Estimates, from a fitted model

For each compound: ML-estimated static dielectric constant; ML-estimated mean atomic volume [Å³/atom]; ML-estimated coefficient of thermal conductivity [W/(cm K)]
CrMnNiO6: 9.3 11.42 0.0364
Li3Pr3Se10Ti2: 22.8 22.9 0.0076
La2MoO7Sr: 21.7 14.63 0.0133
YTaN2O: 83 12.23 0.0476
DyH3: 16.1 9.58 0.065
Mg0.95Ba0.05O: 11.2 10.00 0.116
AgBi3Se5: 79 27.2 0.0063
BaNd2O14Te5: 17.8 16.25 0.0104
KBaF3: 8.4 20.4 0.0242
S5Sb2: 42.9 24.7 0.0170
Cl2ORb4: 7.8 33.5 0.0090
Ba2LaO6P: 17.7 15.53 0.0189
O20Si3Sn6Sr2: 10.5 13.02 0.0298
As4GdO12Rb: 8.1 14.97 0.0273
AuO6Yb3: 14.2 13.17 0.0306
Cr2FeGd2Mg2O12: 11.9 12.51 0.0273
Fe0.1Ni0.9O: 12.6 9.26 0.130
Ba0.56Sr0.44TiO3: 633 12.41 0.0404
Al0.2Ga3.8Bi2O9 [Pbam]: 15.5 12.65 0.0347
EuNaGe2O6 [C2/c]: 9.7 13.19 0.0438
I0.85Br0.15O1.9: 12.3 16.66 0.0131
SrMg(SiO3)2: 7.8 11.64 0.0424
Al2NiTe4: 13.7 27.6 0.0256
I0.9Cl0.1: 5.0 42.5 0.0060